A fitted model's guesses for possibly hypothetical materials (not simulated directly)

ML-DFT (r2SCAN) predicts that W3Si on amorphous Al2O3 (remark: a learned potential made the glass) has a unrelaxed work of separation of 1.56 J/m².

ML-DFT (r2SCAN) gives a-HfSiO4 with a crystalline W3YN4 metal gate, with 2 interfacial O atoms per nm² (remark: a learned potential made the glass) a unrelaxed work of separation of 1.97 J/m².

ML-DFT (r2SCAN) predicts that largely disordered Ba3Ir on amorphous ZrO2 with 4.5 O/nm² between them (remark: a learned potential made the glass) has a unrelaxed work of separation of 3.00 J/m².

ML-DFT (r2SCAN) gives crystalline Ta3NbC4 on amorphous ZrO2 (remark: a learned potential made the glass) a unrelaxed work of separation of 2.01 J/m².

ML-DFT (r2SCAN) predicts that W3Hf on amorphous HfO2 (remark: a learned potential made the glass) has a unrelaxed work of separation of 3.45 J/m².

ML-DFT (r2SCAN) gives Tc3Rh on amorphous ZrO2 (remark: a learned potential made the glass) a unrelaxed work of separation of 2.46 J/m².

ML-DFT (r2SCAN) predicts that a-HfO2 with a crystalline Zr3WC4 metal gate (remark: a learned potential made the glass) has a unrelaxed work of separation of 1.79 J/m².

ML-DFT (r2SCAN) gives a-ZrO2 with a crystalline NbTaC2 metal gate, with 7 interfacial O atoms per nm² (remark: a learned potential made the glass) a unrelaxed work of separation of 2.86 J/m².

ML-DFT (r2SCAN) predicts that a-HfO2 with a crystalline Hf3MgN4 metal gate, with 4.5 interfacial O atoms per nm² (remark: a learned potential made the glass) has a unrelaxed work of separation of 5.40 J/m².

ML-DFT (r2SCAN) gives a-HfO2 with a Zr3Bi metal gate (remark: a learned potential made the glass) a unrelaxed work of separation of 2.19 J/m².

ML-DFT (r2SCAN) gives a-Al2O3 with an Os3Ir metal gate (remark: a learned potential made the glass) a unrelaxed work of separation of 1.67 J/m².

ML-DFT (r2SCAN) gives a-HfO2 with a crystalline Au3Pt metal gate (remark: a learned potential made the glass) a unrelaxed work of separation of 0.74 J/m².

ML-DFT (r2SCAN) predicts that a-Al2O3 with a crystalline V3Pt metal gate (remark: a learned potential made the glass) has a unrelaxed work of separation of 3.11 J/m².

ML-DFT (r2SCAN) gives a-Al2O3 with a CuZr metal gate (remark: a learned potential made the glass) a unrelaxed work of separation of 2.91 J/m².

ML-DFT (r2SCAN) predicts that a-Al2O3 with a crystalline TaZr metal gate, with 7 interfacial O atoms per nm² (remark: a learned potential made the glass) has a unrelaxed work of separation of 2.25 J/m².

ML-DFT (r2SCAN) gives a-Al2O3 with a PtHf metal gate (remark: a learned potential made the glass) a unrelaxed work of separation of 2.97 J/m².

ML-DFT (r2SCAN) gives crystalline WYC2 on amorphous SiO2 (remark: a learned potential made the glass) a unrelaxed work of separation of 1.93 J/m².

ML-DFT (r2SCAN) predicts that crystalline Pd3YN4 on amorphous ZrO2 with 4.5 O/nm² between them (remark: a learned potential made the glass) has a unrelaxed work of separation of 3.46 J/m².

ML-DFT (r2SCAN) predicts that a-SiO2 with a Sb3Al metal gate (remark: a learned potential made the glass) has a unrelaxed work of separation of 0.28 J/m².

ML-DFT (r2SCAN) predicts that a-Al2O3 with an Y3Ru metal gate (remark: a learned potential made the glass) has a unrelaxed work of separation of 3.28 J/m².

ML-DFT (r2SCAN) predicts that a-SiO2 with a PtSc metal gate (remark: a learned potential made the glass) has a unrelaxed work of separation of 1.96 J/m².

ML-DFT (r2SCAN) gives a-HfO2 with a Ti3In metal gate (remark: a learned potential made the glass) a unrelaxed work of separation of 2.86 J/m².

ML-DFT (r2SCAN) predicts that crystalline TaVN2 on amorphous Al2O3 (remark: a learned potential made the glass) has a unrelaxed work of separation of 1.73 J/m².

ML-DFT (r2SCAN) gives crystalline Ta3TiN4 on amorphous HfO2 (remark: a learned potential made the glass) a unrelaxed work of separation of 1.28 J/m².